Rough figures, taken from calculations and perturbed at random.

Going by approximate PBE0, the transition level above valence band (-2/-3) for the Li_Ga–Ca_Ga pair in monoclinic Ga2O3 should be 3.49 eV.
In this work, the transition level above valence band (-1/-2) for the Ti_Mg–B_Mg pair in rock salt MgO (remark: B_Mg–Ti_Mg(-2) has rearranged away from the named sites; the host may rearrange around B_Mg–Ti_Mg(-2); some electrons of B_Mg–Ti_Mg(-2) may be the host's own; B_Mg–Ti_Mg can rearrange into a lower defect) at the approximate HSE06 level is about 6.33 eV.
Question: For the V_Mg–N_O pair in MgO (Fm-3m, #225) (remark: N_O–v_Mg can rearrange into a lower defect), what is the transition level above valence band (-1/-2) in approximate PBE0? Answer: about 2.61 eV.
The approximate r²SCAN data give the transition level above valence band (0/-1) for La on Hf's site next to Sr on Hf's site in HfO2 (Pca21) (remark: the host may rearrange around La_Hf–Sr_Hf(0)) as about 0.1 eV.
Turning to the Ta_Hf defect in o-HfO2 (Pca21, #29) (remark: some electrons of Ta_Hf(-3) may be the host's own; some electrons of Ta_Hf(-4) may be the host's own), the approximate HSE06 transition level above valence band (-3/-4) amounts to 5.33 eV.
Result for the V_Ga–Si_Ga pair in zinc blende GaAs, approximate r²SCAN level, transition level above valence band (-1/-2): 0.40 eV.
The value we adopt for the approximate PBE0 transition level above valence band (+2/+1) of the Ca_Sn defect in rutile SnO2 (P42/mnm, #136) (remark: the host may rearrange around Ca_Sn(+2)) is about 0.65 eV.
Method: approximate PBE0; property: transition level above valence band (+1/0); structure: the Y_Zr–Ti_Hf pair in ordered Hf0.5Zr0.5O2 (Pc, #7, ordered alloy) (remark: the host may rearrange around Ti_Hf–Y_Zr(+1)); value: about 0.77 eV.
The approximate r²SCAN number for the transition level above valence band (-1/-2) of the V_N–Mg_Si pair in beta-Si3N4 (P63/m, #176) is 3.9 eV.
Property: transition level above valence band (+4/0); system: the N_O defect in rutile SnO2 (P42/mnm, #136) (remark: N_O(+4) may not be converged; the host may rearrange around N_O(+4)); approximate r²SCAN value: about 0.2 eV.
For the transition level above valence band (+2/0) for the H_i–Ge_La pair in A-type La2O3 (remark: the host may rearrange around Ge_La–H_i(0)), the approximate PBE0 value is 3.7 eV.
[approximate r²SCAN] The transition level above valence band (0/-2) for the V_Hf–Si_Hf pair in HfO2 (Pca21, #29) (remark: the host may rearrange around Si_Hf–v_Hf(0); the host may rearrange around Si_Hf–v_Hf(-2)) is about 1.1 eV.
The transition level above valence band (0/-1) that approximate HSE06 assigns to S on O's site next to Zr on Si's site in α-quartz SiO2 (P3221) is 7.03 eV.
Next is the Sn_Hf–Sc_Hf pair in monoclinic HfO2, where approximate PBE0 puts the transition level above valence band (-1/-3) at 4.89 eV.
Next is N on O's site next to W on Hf's site in HfZrO4 (Pc, an ordered alloy) (remark: a level of N_O–W_Hf may be missing), where approximate PBE0 puts the transition level above valence band (+3/+1) at about 2.1 eV.
Applied to the O_As–O_As pair in zinc blende AlAs (F-43m, #216) (remark: the host may rearrange around O_As–O_As(0)), approximate HSE06 gives the transition level above valence band (+2/0) as about 0.1 eV.
Estimated transition level above valence band (-1/-2) for the B_Si–B_C pair in beta-SiC (approximate r²SCAN): 1.5 eV.
The transition level above valence band (0/-2) for the H_i–F_O pair in ordered Hf0.5Zr0.5O2 (Pc, #7, ordered alloy), according to approximate HSE06, is about 4.95 eV.
